Estimates for ideal, clean interfaces

Ti6O(0001) (P-31c)/BaAg5(0001) (P6/mmm) by ML-r²SCAN+rVV10 → work of separation 3.1 J/m²
ZrGe2(021) (Cmcm)/HgPo(110) (Fm-3m) by ML-r²SCAN+rVV10 → work of separation 1.3 J/m²
GaP(111)A (F-43m)/TlInS2(0001) (P6_3/mmc) by ML-r²SCAN+rVV10 → work of separation 0.4 J/m²
PdS(101) (P4_2/m)/CdTe(110) (F-43m) by ML-r²SCAN+rVV10 → work of separation 1.1 J/m²
HoRh(100) (Pm-3m)/In(101) (I4/mmm) by ML-r²SCAN+rVV10 → work of separation 3.1 J/m²
B6As(10-11) (R-3m)/BaCu2Se2(001) (Pnma) by ML-r²SCAN+rVV10 → work of separation 2 J/m²
P63/mmc Mg(0001) on Pnma NdRhO3(100) by ML-r²SCAN+rVV10 (remark: this method failed a lab check: work of separation) → work of separation 3.1 J/m²
Au(110) (Fm-3m)/PtGe2(010) (Pnnm) by ML-r²SCAN+rVV10 → work of separation 2.1 J/m²
C2/m TaSb2(10-1) on Fd-3m LaRh2(100) by ML-r²SCAN+rVV10 → work of separation 2.6 J/m²
P63/mmc Nb4AlC3(0001) on R-3m KDyS2(0001) by ML-r²SCAN+rVV10 (remark: this method failed a lab check: work of separation) → work of separation 0.4 J/m²
Ti3InN(110) (Pm-3m)/SrCuAs(10-12) (P6_3/mmc) by ML-r²SCAN+rVV10 (remark: this method failed a lab check: work of separation) → work of separation 2.4 J/m²
NbPd3(001) (I4/mmm)/NaScO2(0001) (R-3m) by ML-r²SCAN+rVV10 (remark: this method failed a lab check: work of separation) → work of separation 0.8 J/m²